The following values are all machine-learning estimates of the named functional's results, rather than calculations or measurements. Some random noise has been added.

We consider a defect pair of Ag replacing Ce and Na replacing Ce in ceria (CeO₂) (Fm3̄m, #225), for which the ML-HSE binding energy Eb (neutral pair from neutral constituents, positive if bound) is -0.1 eV.
[ML-r²SCAN] The bulk-to-interface segregation energy for a single carbon interstitial sitting between the amorphous AlLaO₃ film and the Ge (100) surface (remark: an idealized interface; a learned potential made the glass) is about -0.4 eV.
The table lists the ML-r²SCAN interface segregation energy for an interstitial sodium atom located at the Si (100)/amorphous Hf₀.₆Mg₀.₄O₁.₆ boundary (remark: an idealized interface; a learned potential made the glass) as -3.44 eV.
Our ML-HSE estimate of the binding energy (energy cost of separating the pair) for neutral pair from neutral constituents for interstitial Cl next to interstitial Ti in ceria (CeO2) (Fm-3m) is 3.4 eV.
Method: ML-r²SCAN; property: dopant segregation energy (positive if the dopant prefers the semiconductor interior to every interface site); structure: zinc on the Si sublattice at the SiGe₃ (001) face beneath a layer of amorphous Y₀.₉Hf₀.₁O₁.₅₅ (remark: an idealized interface; a learned potential made the glass); value: -0.7 eV.
Within ML-r²SCAN, the interfacial segregation energy (energy at the preferred interface site, taking the semiconductor interior as zero) for one antimony atom in place of a host Si atom at the buried interface of ScRh-covered SiGe (110) (remark: an idealized interface) comes to about -0.9 eV.
Estimated pair binding energy (isolated defects minus complex) for neutral defects for As on O's site next to B on Y's site in cubic Y2O3 (Ia-3) (ML-HSE): 1.66 eV.
The table lists the ML-r²SCAN interface segregation energy (referenced to the dopant inside the semiconductor, negative if the best interface site attracts it) for an interstitial chlorine atom at the interface of SiGe (110) with an overlayer of Y₃Si₅ (AlB2 type with ordered vacancies) (remark: an idealized interface) as -4.27 eV.
Property: binding energy (positive if they attract) (between neutral defects); system: a complex of a F substitutional on Ge and a Pt interstitial defect in zinc-blende SiGe (an ordered alloy); ML-HSE value: 2.96 eV.
ML-r²SCAN predicts the relaxed separation energy per unit area for an interface holding boron impurities at 1.2e15 cm⁻² between Os (0001) and δ-MoN-structured MoN (101̄0) (remark: not checked against measurements) to be 2.70 J m⁻².
